Estimated by a model fitted to DFT

According to ML-predicted HSE06, the Sc–Ga complex (Sc_Hf–Ga_Hf) in HfZrO4 (space group Pc, No. 7) (an ordered alloy) (remark: shallow levels aren't counted) has a transition level above valence band (0/-2) of 1.24 eV.
According to ML-predicted r²SCAN, As migration by the interstitial mechanism in HfO2 (space group P21/c) (monoclinic, charge +5) has a migration barrier of 2.74 eV.
At the ML-predicted HSE06 level, a vanadium interstitial defect complexed with a Li substitutional on Ga in wurtzite GaN shows a binding energy (positive if they attract) (between neutral defects) of 6.5 eV.
According to ML-HSE06, Re migration by the interstitial mechanism in GaAs (space group F-43m) (zinc-blende, charge +2) has a migration barrier of 1.47 eV.
At the ML-predicted HSE06 level, C on O's site next to Te on O's site in monoclinic ZrO2 (space group P21/c) shows a binding energy (positive if they attract) (C_O(-2) + Te_O(0) → C_O–Te_O(-2)) of 0.38 eV.
At the ML-HSE06 level, the In–Ca complex (In_Si–Ca_Si) in diamond cubic Si (remark: shallow levels aren't counted) shows a transition level above valence band (0/-1) of 0.57 eV.
At the ML-estimated HSE06 level, the N–Fe complex (N_i–Fe_i) in 4H-SiC (space group P6_3mc, No. 186) shows a binding energy (positive if they attract) (Fe_i(+1) + N_i(-1) → Fe_i–N_i(0)) of 1.89 eV.
According to estimated HSE06, the Re–C complex (Re_Si–C_Si) in alpha-quartz SiO2 (space group P3_221, No. 154) has a binding energy (positive if they attract) (between neutral defects) of 0.84 eV.